Example 2.3. tetragonal Sr2CuTe0.46W0.54O6 (I4/m, no. 87) has an ML-estimated lattice constant c of 1.281 nm.